Machine-learning estimates, not calculations

We ran estimated HSE06 hybrid DFT on the Y-As pair (Y_In–As_In) in zinc-blende indium phosphide (remark: shallow levels aren't counted) and found that its (2+/+) defect level above the top of the valence band is 0.58 eV. When the Na-Al pair (Na_i–Al_Hf) in ordered Hf0.5Zr0.5O2 in Pc (alloy in an ordered configuration) is calculated with ML-predicted HSE06 hybrid DFT (remark: shallow levels aren't counted), the (+/0) defect level above the top of the valence band is 0.75 eV. We ran estimated HSE06 hybrid DFT on P on O's site next to Ti on Be's site in wurtzite BeO in P63mc (remark: shallow levels aren't counted) and found that its (4+/3+) defect level above the top of the valence band is 0.51 eV. When the Sb-Fe pair (Sb_Al–Fe_Al) in α-alumina in R-3c is calculated with ML-HSE06 hybrid DFT (remark: shallow levels aren't counted), the (3-/4-) defect level above the top of the valence band is 7.86 eV. We ran ML-predicted HSE06 hybrid DFT on the vacancy-Cl pair (Va_O–Cl_O) in hafnon (hafnium silicate) (remark: shallow levels aren't counted) and found that its (3+/+) defect level above the top of the valence band is 3.11 eV. We ran surrogate HSE06 hybrid DFT on the O-F pair (O_i–F_O) in low quartz (silica) (remark: shallow levels aren't counted) and found that its (+/0) defect level above the top of the valence band is 1.49 eV. When the Ga-Cl pair (Ga_i–Cl_P) in zinc-blende gallium phosphide is calculated with ML-predicted HSE06 hybrid DFT (remark: shallow levels aren't counted), the (+/-) defect level above the top of the valence band is 1.92 eV. We ran estimated HSE06 hybrid DFT on B on Si's site next to Be on Zr's site in ZrSiO4 in I41/amd (remark: shallow levels aren't counted) and found that its (-/2-) defect level above the top of the valence band is 2.01 eV. We ran surrogate HSE06 hybrid DFT on Fe on La's site next to Zn on La's site in hexagonal La2O3 in P-3m1 (remark: shallow levels aren't counted) and found that its (4-/6-) defect level above the top of the valence band is 5.21 eV. We ran ML-HSE06 hybrid DFT on interstitial Co next to interstitial Hf in monoclinic HfO2 in P21/c (remark: shallow levels aren't counted) and found that its (5+/4+) defect level above the top of the valence band is 3.09 eV. When the Cl-I pair (Cl_i–I_C) in diamond (carbon) is calculated with ML-HSE06 hybrid DFT (remark: shallow levels aren't counted), the (4+/3+) defect level above the top of the valence band is 0.02 eV. When the Co-C pair (Co_i–C_i) in cubic scandium oxide is calculated with ML-predicted HSE06 hybrid DFT (remark: shallow levels aren't counted), the (2+/+) defect level above the top of the valence band is 2.72 eV. When the Nb-Fe pair (Nb_Ga–Fe_Ga) in β-gallium oxide is calculated with estimated HSE06 hybrid DFT (remark: shallow levels aren't counted), the acceptor ionization energy (0/-) is 4.01 eV. When Na on Ti's site next to Nb on Ti's site in rutile TiO2 in P42/mnm is calculated with surrogate HSE06 hybrid DFT (remark: shallow levels aren't counted), the (+/0) defect level above the top of the valence band is 0.29 eV. We ran ML-predicted HSE06 hybrid DFT on O on C's site next to interstitial Cl in 3C-SiC in F-43m (remark: shallow levels aren't counted) and found that its (3+/+) defect level above the top of the valence band is 0.25 eV. We ran surrogate HSE06 hybrid DFT on the Ga-Cr pair (Ga_Si–Cr_Ge) in zinc-blende Si0.5Ge0.5 in F-43m (alloy in an ordered configuration) (remark: shallow levels aren't counted) and found that its (+/-) defect level above the top of the valence band is 0.49 eV.